Approximate values: calculated results with some random noise added.

[approximate HSE06] The (2−/3−) defect level below the bottom of the conduction band for the Li_Zn-V_Zn complex in indium gallium zinc oxide (InGaZnO4) (P2/m, no. 10, ordered arrangement of the alloy atoms) is about 1.05 eV.
With the approximate HSE06 functional, the binding energy Eb for neutral defects (positive = bound) for the Ga_Si-Co_i complex in Si works out to about 1.9 eV.
Approximate HSE06 | the Mg_Ti-Sc_Ti complex in antiferrodistortive SrTiO3 (remark: sensitive to the host's soft mode; the perfect host can distort, which the reference lacks; Mg_Ti–Sc_Ti(0) has rearranged away from the named sites; the host may rearrange around Mg_Ti–Sc_Ti(0); Mg_Ti–Sc_Ti(-1) has rearranged away from the named sites; the host may rearrange around Mg_Ti–Sc_Ti(-1)) | (0/−) defect level below the bottom of the conduction band | 2.68 eV
Entry for tellurium replacing germanium or silicon at the interface between the Ge layer and the Si0.25Ge0.75(001) substrate (incorporated dose: 1.59x10^14 at/cm2) (remark: the alloy is an ordered stand-in): approximate HSE06 E_seg (from bulk Ge) = about -0.1 eV.
